Surrogate-model predictions

| compound | symmetry | system | functional | remark | result |
|---|---|---|---|---|---|
| α-aluminum(III) oxide | R3̄c | Sn_Al–Y_Al center | ML-predicted HSE06 hybrid DFT | - | binding energy for EF at the VBM (positive means attraction) -0.29 eV |
| indium monophosphide | - | Hᵢ diffusion, charge state -1 | ML-estimated r2SCAN meta-GGA | - | migration barrier 1.09 eV |
| indium gallium zinc oxide | P2/m | Ca_Ga–Ge_In center, an ordered alloy | surrogate HSE06 hybrid DFT | - | binding energy for (Ca_Ga–Ge_In)⁰ from Ca_Ga⁻¹ + Ge_In⁺¹ (positive means attraction) 0.49 eV |
| α-quartz silicon(IV) oxide | - | C_O–Liᵢ center | ML-HSE06 hybrid DFT | shallow levels aren't counted | ε(+3/+2) − Ev 1.06 eV |
| sinoite (disilicon dinitride oxide) | - | Sc_Si–Se_O center | ML-HSE06 hybrid DFT | - | binding energy for EF at the VBM (positive means attraction) 3.23 eV |
| elemental silicon | - | Cᵢ–Feᵢ center | ML-estimated HSE06 hybrid DFT | shallow levels aren't counted | ε(0/-1) − Ev 1.04 eV |
| molybdenite (moly disulfide) | P6₃/mmc | Ga_Mo–Ge_Mo center | ML-estimated HSE06 hybrid DFT | shallow levels aren't counted | ε(0/-1) − Ev 0.15 eV |
| ordered Hf₀.₅Zr₀.₅O₂ | Pc | Na_Hf–Ta_Hf center, an ordered alloy | ML-HSE06 hybrid DFT | - | binding energy for Fermi level at the host's own trapped hole's level (positive means attraction) 0.08 eV |
| magnesium monoxide | - | Ba_Mg–V_O center | ML-estimated HSE06 hybrid DFT | shallow levels aren't counted | ε(+1/0) − Ev 4.08 eV |
| gallium mononitride | - | Fe_Ga–Nb_Ga center | ML-HSE06 hybrid DFT | - | binding energy for (Fe_Ga–Nb_Ga)⁺² from Fe_Ga⁰ + Nb_Ga⁺² (positive means attraction) 0.12 eV |
| cubic scandium sesquioxide | - | Mo_Sc–Hᵢ center | ML-estimated HSE06 hybrid DFT | shallow levels aren't counted | ε(0/-1) − Ev 4.65 eV |
| monoclinic gallium sesquioxide | - | Ag_Ga–P_O center | surrogate HSE06 hybrid DFT | shallow levels aren't counted | ε(+5/+3) − Ev 1.47 eV |
| diamond-cubic Ge | Fd-3m | Sn on Ge's site next to interstitial F | ML-estimated HSE06 hybrid DFT | - | binding energy for EF at the VBM (positive means attraction) -0.02 eV |
| rhombohedral perovskite lanthanum aluminium oxide | - | Ca_La–Zr_Al center | surrogate HSE06 hybrid DFT | shallow levels aren't counted | ε(+1/0) − Ev 0.13 eV |
| cuprite red copper oxide | Pn3̄m | Pdᵢ diffusion, charge state +1 | ML-HSE06 hybrid DFT | - | migration barrier 0.56 eV |
| AlN | P63mc | Re migration by the interstitial mechanism, wurtzite, charge +3 | ML-HSE06 hybrid DFT | - | migration barrier 2.29 eV |
| baddeleyite-type hafnium(IV) oxide | - | Mn_Hf–P_O center | ML-estimated HSE06 hybrid DFT | shallow levels aren't counted | ε(+6/+4) − Ev 1.04 eV |
| carbon | Fd3̄m | Al_C–Cd_C center | estimated HSE06 hybrid DFT | - | binding energy for (Al_C–Cd_C)⁰ from Al_C⁻¹ + Cd_C⁺¹ (positive means attraction) 4.14 eV |
| sphalerite (zinc monosulfide) | - | Sr_Zn–Crᵢ center | estimated HSE06 hybrid DFT | - | binding energy for EF at midgap (positive means attraction) 0.18 eV |
| zinc monoselenide | - | Al_Zn–V_Zn center | ML-estimated HSE06 hybrid DFT | shallow levels aren't counted | ε(+1/0) − Ev 0.33 eV |
| 3C-carborundum | F4̄3m | V_Si-mediated In_Si diffusion, charge state 0 | ML-predicted r2SCAN meta-GGA | - | migration barrier 5.71 eV |
| antiferrodistortive strontium titanium trioxide | - | N_O–V_Ti center | ML-estimated HSE06 hybrid DFT | shallow levels aren't counted | ε(+3/0) − Ev 1.58 eV |
| baddeleyite (zirconium(IV) oxide) | - | S_O–Fᵢ center | ML-predicted HSE06 hybrid DFT | - | binding energy for (S_O–Fᵢ)⁺³ from S_O⁺⁴ + Fᵢ⁻¹ (positive means attraction) 2.21 eV |
| rutile titanium(IV) oxide | P4₂/mnm | V_Ti-mediated Ta_Ti diffusion, charge state -3 | surrogate HSE06 hybrid DFT | - | migration barrier 2.59 eV |